Rb2TeSe3 (P21/c) | ML-HSE06 | estimated Eg^dir (with SOC): 2.61 eV
Ga2ZrO5 (Pnma) | ML-r²SCAN | estimated Eg^dir (with SOC): 3.75 eV
KTlCO3 (C2/c) | ML-r²SCAN | estimated Eg^dir (with SOC): 3.58 eV
LaY3Se6 (P21/m) | ML-r²SCAN+rVV10 | estimated Eg^dir (with SOC): 0.96 eV